None of the values below was calculated or measured; each is a machine-learned estimate of what the named method would yield. Some random noise has been added.

For the defect in Si made by adding an interstitial C atom to a cluster of four Bi substituted next to a vacancy, we find the ML-HSE06 trapping energy (energy released when the neutral cluster binds one more neutral interstitial) to be 0.68 eV.
At the ML-HSE06 level, the pairing energy (isolated neutral defects minus neutral pair, positive if bound) for one Fe atom in place of a host Ge atom in the first coordination shell of the Pd interstitial in germanium is about 1.4 eV.
Note on a monovacancy with three N substituted in its first shell in Si with an extra Cr atom between lattice sites attached: interstitial trapping energy (energy before capture minus energy after, neutral charge states throughout) with ML-HSE06 is 0.7 eV.
In this work, the binding energy (energy released when two neutral defects form a neutral pair) for one Cr atom in place of a host Si atom in the first coordination shell of interstitial N in silicon at the ML-HSE06 level is 2.65 eV.
For a system consisting of a defect pair in SiGe, ordered as zinc blende (the real alloy is random) with B on the Ge sublattice next to H at an interstitial site, the ML-HSE06 pairing energy (isolated neutral defects minus neutral pair, positive if bound) is 1.8 eV.
For reference, the ML-HSE06 total association energy (energy released when the vacancy and all dopants come together, all species neutral) for the vacancy-dopant cluster ZnC2V in silicon is about 2.8 eV.
With exchange and correlation described by ML-HSE06, the neutral binding energy (referenced to the two isolated neutral defects, positive if pairing is favoured) for the S_i defect and substitutional Ga on the Ge site side by side in Ge (Fd-3m) is about 0.4 eV.
The ML-HSE06 value of the interstitial trapping energy (energy before capture minus energy after, neutral charge states throughout) for germanium containing an interstitial Fe atom attached to a monovacancy with three Al substituted in its first shell is 1.96 eV.
The ML-HSE06 functional places the pairing energy (isolated neutral defects minus neutral pair, positive if bound) for substitutional Mo on the Ge site paired with substitutional Ru on the Ge site at nearest-neighbour distance in germanium at 1.46 eV.
The ML-HSE06 data give the interstitial binding energy (relative to the existing neutral cluster and a distant neutral interstitial, positive if bound) for the defect in silicon made by adding the Zr_i defect to a cluster of two Be substituted next to a vacancy as 3.5 eV.
Method: ML-HSE06; property: attachment energy (one extra neutral interstitial joining a neutral cluster, positive if bound); structure: the Co_i defect added to the CV cluster in Si; value: 4.5 eV.
Next is Ag substituting for Ge as a nearest neighbour of interstitial Mn in germanium, where ML-HSE06 puts the defect binding energy (pair and separate parts all uncharged, positive means bound) at 1.69 eV.
For Ge (Fd-3m) containing an interstitial W atom attached to a vacancy with four Sn on neighbouring lattice sites, the neutral-interstitial binding energy at the ML-HSE06 level of theory is 2.2 eV.
